Estimated by a model fitted to DFT

ML-r2SCAN+rVV10 predicts that the C2/m CuAl(001)/Fm-3m LaSe(100) interface has an interfacial work of separation of 1.6 J/m².

ML-r2SCAN+rVV10 predicts that the P63/mmc Zn(0001)/Fm-3m LaN(100) interface (remark: this method failed a lab check: work of separation) has an interfacial work of separation of 1.2 J/m².